Formula, Space group, System, Theory, Remark, Result
a-Si₀.₆₂S₀.₃₈, -, -, ML-HSE06, a learned potential made the glass, estimated bandgap without tail states 2.35 eV
C₈H₁₆Cl₃N₄S₂Sb, No. 2, -, ML-r2SCAN+rVV10, -, electron effective mass 4.7 m0
Rb₃O₅, No. 1, -, ML-r2SCAN+rVV10, -, shear modulus 9.4 GPa
amorphous As30Se70, -, -, ML-r2SCAN+D3, a learned potential made the glass, estimated bandgap without tail states 1.63 eV
a-Hf₀.₅₆Al₀.₂₇Si₀.₁₇O₁.₈₆₅, -, -, ML-r2SCAN, a learned potential made the glass, total dielectric constant (electronic + ionic) 13.1
GdCrSeO₆, No. 163, N_O defect, ML-r2SCAN with HSE06 band edges, further charges may be stable, (0/+1) defect level above the top of the valence band 1.22 eV
ZnAl₄ZrN₆, No. 8, -, ML-r2SCAN, -, electron effective mass 0.66 m0
Ba₂HgSe₃, No. 62, -, ML-r2SCAN+rVV10, -, E_f -1.71 eV per atom
bilayer TaTe₄Br, -, -, ML-r2SCAN+rVV10, this method failed a lab check, interfacial work of separation 0.300 J/m2
β-SrGe(PO₄)₂, -, V_O defect, ML-r2SCAN with HSE06 band edges, further charges may be stable, (-1/0) defect level above the top of the valence band 5.58 eV
CaTaMgPt₂, No. 119, -, ML-r2SCAN, -, compression modulus 114 GPa
a-Sn₀.₅₈Zn₀.₂₃In₀.₁₁Zr₀.₀₈O₁.₇₁₅, -, -, ML-r2SCAN+rVV10, a learned potential made the glass, E_form -1.89 eV per atom
Ni₃GaSn₂, No. 191, -, ML-r2SCAN, -, plasma energy ħω_p 4.95 eV
CaMoF8, P-3, -, ML-r2SCAN+rVV10, -, E_f -3.11 eV per atom
Ta₁₂MnGa₃ (321), No. 202, -, ML-r2SCAN, -, surface energy γ 2.51 J/m2
CeTh₇O₁₆, No. 12, Ce_Th defect, ML-r2SCAN with HSE06 band edges, further charges may be stable, (-1/0) defect level above the top of the valence band 3.05 eV